Compound, Symmetry, Method, Estimated band gap [eV]
rhombohedral InBeSbTe, "R3m, #160", ML-HSE06+D3, 1.23